ML estimates for real and hypothetical materials (not calculations):

[ML-DFT (r2SCAN)] W37N38 (R-3, rhombohedral), (11-23) facet: E_vac − E_F = 4.67 eV
[ML-r2SCAN+rVV10] anti-CdI2-structured Nb2C (01−12)/Al (111) interface (remark: this method failed a lab check): work of separation W_sep = 3.28 J m-2